crystal  space group  system  functional  remark  result
Sb2O5  C2/c  (111) surface  ML-r²SCAN  -  adsorption energy of H by r2SCAN -1.48 eV
4H-SiC(0001) contacted by PdCoO2  -  -  ML-r²SCAN with HSE06 band edges  this method failed a lab check  electron barrier 1.70 eV
Ga4Al  R-3  -  ML-r²SCAN, quasi-harmonic to first order  -  mean linear thermal expansion at 300 K by r2SCAN 24.0 10⁻⁶/K
Sr2Pb  Pnma  (011) surface  ML-r²SCAN  -  surface energy 0.58 J/m2
a-Ta14.1La9.1Bi7.1Ti3.4O66.3  -  -  ML-r²SCAN with HSE06's shift  a learned potential made the glass; this method failed a lab check  estimated Tauc gap 4.19 eV
Ga3CrSr10Sb10  R3, No. 146  -  ML-HSE06 with spin-orbit coupling  -  estimated band gap 0.49 eV
a-Sc–Mg–O–N (46.5 at.% Sc, 1.4 at.% Mg, 14.1 at.% O and 38 at.% N)  -  -  ML-r²SCAN with HSE06's shift  a learned potential made the glass; this method failed a lab check  estimated Tauc gap 2.99 eV
β-Al1.25Ga0.75O3/β-In0.25Ga1.75O3 interface, pseudomorphic on β-Al0.5Ga1.5O3(010)  -  -  an ML model of a dielectric-dependent hybrid+SOC  this method failed a lab check  hole barrier from the first layer into the second -0.05 eV
ZrO2 with a Pb3Mo metal gate  -  -  ML-r²SCAN  a learned potential made the glass; this method failed a lab check  effective work function 4.14 eV
Fe2Ni2IrB6  Cmmm  (041) surface  ML-GGA-PBEsol  -  work function 5.14 eV
W2Co3Ni  P4/mmm, No. 123  (103) surface plane  ML-r²SCAN  -  work function 4.96 eV
a-Zr–Al–O–N (28.9 at.% Zr, 6.3 at.% Al, 59.6 at.% O and 5.2 at.% N)  -  -  ML-r²SCAN  a learned potential made the glass  static dielectric constant 22.2
PuRbP2Te7  P21/c, No. 14  -  ML-HSE  -  estimated band gap 1.38 eV
CaCoRhO4  Pnma  -  ML-r²SCAN  -  estimated band gap 0.83 eV
UNiTe3  P-43m, No. 215  -  ML-HSE  -  estimated band gap 0.09 eV
VSe2  P-3m1, No. 164  (10-15) surface plane  ML-r²SCAN+rVV10  -  work function 5.51 eV
YInCdSe4  I-4, No. 82  -  ML-r²SCAN+rVV10  -  estimated band gap 1.95 eV
monolayer MoSSe (Se side down) on TiN(100)  -  -  ML-r²SCAN+rVV10 with HSE06 band edges  this method failed a lab check  electron barrier 0.26 eV
a-Si30K6.6O63.4  -  -  ML-r²SCAN  a learned potential made the glass  static dielectric constant 4.92
Sn5Mn13Lu3  Pm, No. 6  -  ML-r²SCAN  -  mean linear thermal expansion at 300 K 15.5 ppm/K
Sc10Ge3Te3  P-62m, No. 189  -  ML-r²SCAN  without LO-TO splitting  highest zone-center phonon frequency 292 cm-1
a-Hf22.5Pb9.1Ti4.7O63.6  -  -  ML-r²SCAN+rVV10  a learned potential made the glass  formation energy -3.22 eV/atom
Y2O2Se  P-3m1, No. 164  antisite Se on the O sublattice (Se_O)  ML-r²SCAN with HSE06 band edges  further charges may be stable  transition level above valence band (0/-1) 3.13 eV
InCdSbTe  R3m, No. 160  H interstitial (H_i)  ML-r²SCAN+rVV10 with HSE06 band edges  further charges may be stable  transition level above valence band (+1/0) 0.80 eV